Surrogate-model predictions

Ce(111)/K-terminated cubic perovskite-structured KMgF3(001) interface; ML-predicted r²SCAN+rVV10 (remark: this method failed a lab check: a work of adhesion's change between two substrates); interfacial work of separation: 0.6 J/m^2
WSi2(101) [I4/mmm]/CoGe2(110) [Cmce]; ML-predicted r²SCAN+rVV10; interfacial work of separation: 3.1 J/m^2